Predictions of a model fitted to DFT:

| Compound | Space group | Method | L* (CIELAB colour) |
|---|---|---|---|
| In2Pt3Sn | R-3m | ML-DFT (r2SCAN) | 80.5 |
| In<sub>6</sub>ZrSc<sub>8</sub> | P1, no. 1 | ML-DFT (r2SCAN) | 76.9 |
| Mn<sub>5</sub>Pd<sub>4</sub>Si | P-1, no. 2 | ML-DFT (r2SCAN) | 78.5 |
| Ga<sub>4</sub>TiIr<sub>2</sub>Sr | Amm2, no. 38 | ML-DFT (r2SCAN) | 78.4 |
| Fe<sub>4</sub>ScP<sub>12</sub> | Im-3, no. 204 | ML-DFT (r2SCAN) | 74.3 |
| Mn<sub>3</sub>SbPd<sub>4</sub>Pt<sub>4</sub> | P3, no. 143 | ML-DFT (r2SCAN) | 79.4 |
| La3Mg8ZrGa3Cu2 | Immm | ML-DFT (r2SCAN) | 82.8 |
| TaSnGe2 | No. 63 | ML-DFT (r2SCAN) | 79.0 |
| CuPt<sub>2</sub>SrSi | P4/nmm, no. 129 | ML-DFT (r2SCAN) | 77.0 |
| PdIn<sub>3</sub>Ta<sub>2</sub>Sr<sub>15</sub> | P-43m, no. 215 | ML-DFT (r2SCAN) | 79.5 |
| Ga<sub>2</sub>VBa<sub>2</sub> | C2/c, no. 15 | ML-DFT (r2SCAN) | 74.7 |
| Ga<sub>9</sub>Mn<sub>2</sub>Ba | P6/mmm, no. 191 | ML-DFT (r2SCAN) | 81.8 |
| Zr2Zn7Fe13Pd2 | F-43m | ML-DFT (r2SCAN) | 79.8 |
| Sr3In8Ga3 | Immm | ML-DFT (r2SCAN) | 85.7 |
| La3Cd3HfGa2 | P-62m | ML-DFT (r2SCAN) | 80.5 |
| Zn5RhAu2 | Fmmm | ML-DFT (r2SCAN) | 82.2 |